ML estimates for real and hypothetical materials:

When Sr3SnS4 (P2221) is calculated with ML-r2SCAN+rVV10, the isotropic average of the lattice thermal conductivity tensor at 300 K without isotopic disorder (phonon Boltzmann equation, r2SCAN meta-GGA) is 1.93 W m-1 K-1.
When amorphous Si7Sb4Te84Se5 is calculated with ML-r2SCAN+D3 (remark: a learned potential made the glass), the predicted band gap Eg excluding band-tail states is 0.93 eV.